Estimated by a model fitted to DFT

ferroelectric orthorhombic HfO2, first-neighbour pair formed by Nb at a site normally held by Hf and an extra Mn atom between lattice sites
functional: ML-predicted HSE06
pair binding energy at total charge +2: 0.29 eV